Formula, Space group, Case, Functional, Energy to exchange two nearby atoms [eV]
BiTaO4, Pnna, "Bi and Ta on each other's sites, charge: 0", ML-r2SCAN, 2.60
SrCa₂B₁₂O₂₁, Pm, "single B ↔ Sr site swap, charge: 0", ML-r2SCAN, 5.59